Compound	Space group	Case	Functional	Remark	Result
In0.125Al0.875As/AlAs0.75Sb0.25, coherently strained to (001)-oriented GaAs	-	-	ML-HSE06 + SOC	this method failed a lab check	hole barrier from the first layer into the second -0.38 eV
Sn2NbO4	No. 84	Sn vacancy (Va_Sn) diffusion, ion charge: 2, path: the easiest	ML-r²SCAN on a learned potential's paths	-	migration barrier 0.84 eV
ZnO(10-10)/Er5Ga3 interface	-	-	ML-r²SCAN	-	interface energy -5.00 J/m²
(010) HfTe5 surface	No. 63	-	ML-RPBE	-	adsorption energy of H by RPBE 1.18 eV
CdS(0001)/IrSi interface	-	-	ML-r²SCAN	-	interface energy 1.48 J/m²
LiYAuAl	No. 216	-	ML-r²SCAN	-	electronic permittivity by r2SCAN 21.2
ZnSiO3	No. 161	-	ML-HSE06	-	electronic permittivity 3.58
Sr2NbN3	No. 2	-	ML-r²SCAN	-	static dielectric constant 14.6
AuCu2VSe4	No. 111	-	ML-r²SCAN and r²SCAN+rVV10	-	electronic permittivity 8.4
Sb(0001) covered by YP(100)	-	-	ML-r²SCAN+rVV10	this method failed a lab check	work of separation 0.53 J/m²
Na6Ag2Ge	No. 55	-	ML-r²SCAN+rVV10	-	formation energy -0.04 eV/atom
Be2SnSiP4	No. 82	single Sn ↔ Si site swap, charge: 0	ML-r²SCAN	-	energy to exchange two nearby atoms 0.07 eV